# A fitted model's guesses for materials that may not exist (not first-principles results)

Within ML-r2SCAN+rVV10, bilayer Sb2Se2Te (remark: this method failed a lab check) is found to have a work of adhesion (W_ad) of 0.310 J m⁻². Within ML-r2SCAN+rVV10, the CrTe3 bilayer (remark: this method failed a lab check) is found to have a work of adhesion (W_ad) of 0.417 J m⁻². Within ML-r2SCAN+rVV10, the TaReSe4 bilayer (remark: this method failed a lab check) is found to have a work of adhesion (W_ad) of 0.350 J m⁻². Within ML-r2SCAN+rVV10, bilayer SmTe2S (remark: this method failed a lab check) is found to have a work of adhesion (W_ad) of 0.394 J m⁻². the LaGeIr bilayer was studied in ML-r2SCAN+rVV10 (remark: this method failed a lab check), where its work of adhesion (W_ad) equals 0.421 J m⁻². the TiNBr bilayer was studied in ML-r2SCAN+rVV10 (remark: this method failed a lab check), where its work of adhesion (W_ad) equals 0.245 J m⁻². the Ti5As2Te4 bilayer was studied in ML-r2SCAN+rVV10 (remark: this method failed a lab check), where its work of adhesion (W_ad) equals 0.378 J m⁻². the BiSbTe3 bilayer was studied in ML-r2SCAN+rVV10 (remark: this method failed a lab check), where its work of adhesion (W_ad) equals 0.308 J m⁻². Within ML-r2SCAN+rVV10, the Nb2PtSe7 bilayer (remark: this method failed a lab check) is found to have a work of adhesion (W_ad) of 0.342 J m⁻². Within ML-r2SCAN+rVV10, the CoS2 bilayer (remark: this method failed a lab check) is found to have a work of adhesion (W_ad) of 0.711 J m⁻². Within ML-r2SCAN+rVV10, the BaBi2Se4 bilayer (remark: this method failed a lab check) is found to have a work of adhesion (W_ad) of 0.295 J m⁻². the Al2Sn2O5(OH)4 bilayer was studied in ML-r2SCAN+rVV10 (remark: this method failed a lab check), where its work of adhesion (W_ad) equals 0.534 J m⁻².